Formula; Space group; Theory; Daylight through a 10 nm film [%]
Ta3Nb2Au; P-3m1, no. 164; ML-r2SCAN; 19.7